Learned estimates of DFT results for real and hypothetical materials.

ML-r²SCAN predicts that Cd1 Ge1 Rb2 Se4 in I-42m has an enthalpy of formation of -0.97 eV atom⁻¹.

ML-HSE06 gives HgCoSe4 in P21/c an enthalpy of formation of -0.23 eV atom⁻¹.

ML-r2SCAN+rVV10 predicts that amorphous Si55B24Ca17P4 oxide (remark: a learned potential made the glass) has a Young's modulus E of 55 GPa.

ML-r2SCAN+rVV10 predicts that the BaCu2O2(112) (I4_1/amd)/AlO2H(100) (Pnma) interface (remark: this method failed a lab check) has a work of separation W_sep of 0.83 J m⁻².